Estimates, from a fitted model

For each compound: ML-estimated bulk modulus B [GPa]; ML-estimated hardness H [GPa]; ML-estimated Debye characteristic temperature [kelvin]
Cr2GeO4 133 11 496
Ca0.91Eu0.09IrGe3 99 4.8 242
BaCa2Hg2IF9 57 1.7 227
Ni2Ga 174 4.8 364
Ni3.04Al0.792Sb0.088Ta0.08 (space group Pm-3m) 183 4.0 449
scandium zirconium fluoride Sc0.6Zr0.4F3.5 68 4.0 462
Mn0.976Fe0.011Ca0.003Sr0.001SiO3 105 6.9 554
YSiAg3 95 3.4 270
Be2FeH6 82 4.9 770
Zr1.44Ir2Ge1.56 203 9 329
Fe-Sn-Ru compound Fe0.45Sn7Ru2.55 116 4.2 253
ordered In1.5Al0.5Ni 104 5.1 298
yttrium scandium vanadium oxide YScV2O8 145 7.3 489
sodium nickel oxide Na4NiO4 52 3.8 400
Rb2Ce(AsO4)2 43.6 3.7 291
Ta-Cr compound Ta0.8Cr0.2 205 5.5 282